Machine-learning estimates for real and hypothetical materials (not calculations):

ML-r2SCAN meta-GGA gives Ba₄TiO₆ (space group Cmmm) (remark: without LO-TO splitting) a highest-frequency Γ mode without LO–TO splitting of 625 1/cm. ML-r2SCAN+D4 predicts that a neutral selenium vacancy in Ba₃RhSe₅ (space group P2₁/c) (Se-rich conditions) has a formation energy of 1.23 eV. ML-r2SCAN+rVV10 gives amorphous Ga87B13 oxynitride with 30% N (remark: a learned potential made the glass) a formation energy of -1.59 eV per atom. ML-r2SCAN+rVV10 gives Na(110) on WO2(111) (tugarinovite structure) (remark: this method failed a lab check) a work of separation of 1.36 J/m^2. ML-r2SCAN with HSE06 band edges gives NiP3 on InAlAs2(001) (remark: this method failed a lab check) an n-type SBH of 0.55 eV. an ML model of a dielectric-dependent hybrid+SOC predicts that the β-(Al₀.₆₂₅Ga₀.₃₇₅)₂O₃/β-(Al₀.₇₅Ga₀.₂₅)₂O₃ heterojunction, (010) orientation, at the in-plane lattice constant of β-Ga₂O₃ (remark: this method failed a lab check) has a barrier height for holes going from β-Al₁.₂₅Ga₀.₇₅O₃ to β-Al₁.₅Ga₀.₅O₃ of 0.07 eV. ML-r2SCAN meta-GGA predicts that SrCa3Ge2 (space group Cmm2) has an effective mass of electrons of 0.34 m_e. ML-r2SCAN meta-GGA predicts that a (001) slab of ScGeSe₃ (space group P2₁/c) has a surface energy σ of 0.21 J/m^2. ML-r2SCAN+rVV10 predicts that the V₂C(111) (ζ-Fe2N structure)/Ir(111) interface (remark: this method failed a lab check) has a work of separation of 4.52 J/m^2. ML-r2SCAN+U predicts that a (100) slab of SrLaCrSnO₆ (space group Pc) has a VBM depth below vacuum of 5.09 eV. ML-r2SCAN meta-GGA gives ordered ScGa₁.₅In₀.₅ (space group Fmmm) a Drude plasma frequency of 3.94 eV. ML-r2SCAN+rVV10 with HSE06 band edges gives the Y₂SiO₅(1̄11) (X2 oxyorthosilicate structure)/TiN(001) interface an n-type SBH of 2.01 eV. ML-r2SCAN with HSE06 band edges predicts that the TiH₅/CdSe(101̄0) interface (remark: this method failed a lab check) has an n-type SBH of -0.14 eV. ML-PBEsol+SOC gives ordered VSb₀.₅P₀.₅ (space group P6₃/mmc) a ρ(300 K) of 64 uOhm cm. ML-r2SCAN meta-GGA gives the LaSn₃/GaN(0001̄) interface an interfacial energy σ of 0.92 J/m^2. ML-r2SCAN+rVV10 gives amorphous Sn48In27Zr25 oxide (remark: a learned potential made the glass) a Young's modulus (Y) of 124 GPa. ML-r2SCAN meta-GGA gives Mo solute in Co at 700 K a Gibbs free energy of grain boundary segregation of -0.28 eV. ML-r2SCAN+rVV10 predicts that a-Zn–Zr–In–O (13.6 at.% Zn, 13.6 at.% Zr, 12.8 at.% In and 60 at.% O) (remark: a learned potential made the glass) has a formation energy of -2.46 eV per atom. ML-r2SCAN meta-GGA gives a (011̄) slab of Ba₃Al₅O₁₅(O₂) (space group P1̄) a VBM depth below vacuum of 5.19 eV. ML-r2SCAN meta-GGA gives Sr2ZnAsP (space group P21/m) a direction-averaged phonon thermal conductivity of the isotopically pure crystal at 300 K from the Boltzmann transport equation with r2SCAN of 2.39 W/m·K. ML-GW (G₀W₀@r2SCAN) predicts that Sr₂LiHfPd₂IO₁₂ (space group P2₁) has an estimated energy gap of 3.42 eV. ML-r2SCAN+rVV10 with HSE06 band edges gives RbTmS₂(101̄4) (R3̄m) covered by PdTe(101̄0) (P6₃/mmc) (remark: this method failed a lab check; 4f levels left out) an n-type SBH of 2.07 eV. ML-r2SCAN+rVV10 with HSE06 band edges predicts that a TmOI(001) (P4/nmm)/La₂Si₂O₇(011) (P2₁/c) stack (remark: 4f levels left out) has a barrier height for holes going from TmOI to La₂Si₂O₇ of -1.02 eV. ML-r2SCAN meta-GGA gives the (110) surface of FePt2Rh (space group P41) a surface energy σ of 2.18 J/m^2. an ML model of the study of a defect (r2SCAN+rVV10, against HSE06's band edges) predicts that a nitrogen-for-oxygen substitution in BiAuO₃ (space group Pbcm) (remark: further charges may be stable) has a ΔHf of the defect at EF = E_VBM + Eg/2 in its most favorable growth limit of 3.68 eV. ML-r2SCAN, quasi-harmonic to first order gives Eu₂SiN₃ (space group Cmce) a mean linear thermal expansion coefficient at 300 K from r2SCAN of 8.6 ppm/K. ML-r2SCAN meta-GGA gives Y2ZnIrSi4 (space group Amm2) a formation energy per atom of -0.74 eV per atom. ML-HSE06 hybrid DFT gives Y₄HfCuGeAs₇ (space group Imm2) an estimated energy gap of 0.00 eV. ML-r2SCAN meta-GGA predicts that a dilute Sr solute in Al (space group Fm-3m) has an enthalpy of dissolution of the solute from its elemental form of 1.71 eV. ML-r2SCAN meta-GGA gives Nb3Ni6Al2 (space group Im-3m) a G of 94 GPa. ML-GGA-PBEsol gives Sr₆ZnN (space group C2/m) a formation energy per atom of -0.23 eV per atom. ML-r2SCAN meta-GGA gives KNbO₂F₂ (space group Pbcm) an effective mass of electrons of 1.05 m_e.